# Output of a DFT surrogate (not calculations)

1. AlSb (110)–Ir interface: ML-r²SCAN γ_int 0.03 J/m^2